## NaCa3TaO6 [R-3c]
ML-r²SCAN results
hole mass parallel to the c-axis: 3.0 m_0

## Ir(001) on TiAl-ended Ti3AlN(001) (antiperovskite structure)
ML-r²SCAN+rVV10 results
remark: this method failed a lab check
equilibrium wetting angle θeq: 48 deg

## Ba2BiF8 [Imm2]
ML-r²SCAN results
specific heat capacity at constant volume cV (T = 298 K): 0.391 kJ/(kg K)

## V3Cu2 [Fmmm]
ML-r²SCAN results
abs. cross section per particle volume (small sphere in water, 700–1350 nm): 4.16 μm²/μm³

## Co3HIBr2F2 [Ama2]
ML-r²SCAN shifted to the HSE06 gap+SOC results
ideal solar cell efficiency η (thickness L = 0.5 μm, direct absorption): 2.9 %

## S1 Sb1 Se1 V1 [I212121]
ML-r²SCAN results
phonon free energy Fph(298 K): -23 meV per atom

## In0.4375Ga0.5625As0.8125P0.1875/In0.0625Al0.5625Ga0.375As0.875P0.125 on GaAs(001)
ML-HSE06+SOC results
estimated bandgap of In0.0625Al0.5625Ga0.375As0.875P0.125: 1.94 eV

## Bi(0001)–baddeleyite-structured ZrO2(111) interface
ML-r²SCAN+rVV10 results
remark: this method failed a lab check
work of adhesion Wad (at most 2γ_metal): 0.351 J/m^2

## As1 Pt5 Y1 [P4/mmm]
ML-r²SCAN results
cohesive energy per atom with spin-orbit coupling (SOC): 5.37 eV/atom

## La2MgCoGe8Pd4 [P1]
ML-r²SCAN results
unscreened free-electron (Drude) plasma energy: 2.99 eV

## As3 Ir1 Nb12 [Pmmm]
ML-r²SCAN results
T_vis of a 10 nm film: 13.9 %

## M′-type SmTaO4, tantalum-site vacancy
ML-r²SCAN with HSE06 band edges results
remark: further charges may be stable; 4f levels left out
transition level ε(0/-1) measured down from the CBM: 3.48 eV